1. Co$_{3}$InGe$_{2}$ [No. 191]: ML-r2SCAN ħω_p 3.08 eV
2. Sr2CaUO6 [P21/c], neutral Sr vacancy, Sr-rich: ML-r2SCAN defect formation enthalpy ΔH$_{f}$ 9.36 eV
3. Nb$_{0.9}$Hf$_{0.1}$O$_{2.1}$N$_{0.23}$ on a ML MoTe$_{2}$ substrate: ML-r²SCAN with hybrid band edges (remark: a learned potential made the glass; this method failed a lab check) electron barrier height -0.27 eV
4. ML Bi$_{2}$Se$_{3}$ contacted by TaS$_{2}$: ML-r²SCAN+rVV10 unrelaxed work of adhesion 0.27 J m⁻²
5. LaVO$_{4}$ [No. 141], molybdenum incorporated on the vanadium sublattice (Mo$_\text{V}$): an ML model of the study of a defect (r²SCAN, against HSE06's band edges, with one trapped carrier's self-interaction removed) (remark: further charges may be stable) energy of formation of the defect with the Fermi energy at the gap centre, in the growth limit that favours it -1.24 eV
6. Na$_{2}$CaO$_{2}$ [No. 72]: ML-r2SCAN E$_{form}$ -2.02 eV atom⁻¹
7. YAl$_{3}$(BO$_{3}$)$_{3}$(OH)$_{3}$ [No. 146]: ML-r²SCAN+rVV10 shear elastic modulus 84 GPa
8. C2H6O6Sr [P212121], N on O's site: ML-r²SCAN with HSE06 band edges (remark: further charges may be stable) transition level ε(0/1+) measured from the VBM 2.36 eV
9. BaSnS$_{2}$ [No. 14]: ML-HSE06 ion-clamped dielectric constant 6.32
10. Mo$_{0.57}$Co$_{0.22}$Zr$_{0.21}$ metallic glass: ML-r2SCAN (remark: a learned potential made the glass) ΔE$_{form}$ 0.19 eV atom⁻¹
11. ML InSe contacted by Ru(10$\bar{1}$0): ML-r²SCAN+rVV10 with HSE06 band edges (remark: this method failed a lab check) Schottky barrier height for electrons 1.02 eV
12. NpNi2Si2 [I4/mmm]: ML-r2SCAN estimated energy band gap 0.00 eV